Machine-learning estimates, not calculations

{"compound": "β-Si3N4", "space_group": "P63/m", "system": "B on Si's site next to Na on Si's site", "method": "ML-estimated DFT-HSE06", "remark": "shallow levels aren't counted", "(+/0) donor level above the valence band [eV]": 0.36}
{"compound": "monoclinic ZrO2", "system": "K(Zr)–I(O) complex", "method": "ML-DFT-HSE06", "remark": "shallow levels aren't counted", "(0/2-) transition level above the valence band [eV]": 1.9}
{"compound": "HfZrO4", "space_group": "Pc", "system": "B on Zr's site next to N on O's site, an ordered alloy", "method": "ML-estimated DFT-HSE06", "remark": "shallow levels aren't counted", "(2+/+) double donor level above the valence band [eV]": 2.41}
{"compound": "hafnium oxide (HfO2)", "space_group": "Pca21, no. 29", "system": "P(Hf)–Li(Hf) complex", "method": "estimated DFT-HSE06", "remark": "shallow levels aren't counted", "(2-/4-) transition level above the valence band [eV]": 4.72}